# Estimates from a network trained on simulations for known or invented materials (not simulated directly)

According to ML-r²SCAN+rVV10, the (010) surface of Sr6Cu3O (Cmc21) has an electron work function of 2.64 eV.
At the ML-r²SCAN+rVV10 level, amorphous Te-Se-Ge (25 at.% Se and 13 at.% Ge, balance Te) (remark: a learned potential made the glass) shows a formation energy per atom (E_form) of 0.03 eV atom⁻¹.
According to ML-HSE06 hybrid DFT, NaC3 (R-3m) has an electronic contribution to the dielectric constant of 4.54.
According to an ML model of the study of a defect (r²SCAN+rVV10, against HSE06's band edges), a Sb-on-Ge substitution (Sb_{Ge}) in GeSe2 (Fdd2, No. 43) (remark: further charges may be stable) has a defect formation energy (DFE) with EF at the center of the band gap, under defect-favoring growth conditions of 1.04 eV.
According to ML-r2SCAN meta-GGA, the HfH2/InP(001) interface has an areal energy density of the interface of 0.42 J m-2.
At the ML-r2SCAN meta-GGA level, Cr2BePt (Pmm2, No. 25) shows a plasma frequency of 2.83 eV.
At the ML-r²SCAN+rVV10 level, CuAlCr4Te8 (F-43m, No. 216) shows an estimated band gap Eg of 0.09 eV.
At the ML-r2SCAN meta-GGA level, La3Cu2In (P4/mmm, No. 123) shows a plasma frequency of 3.92 eV.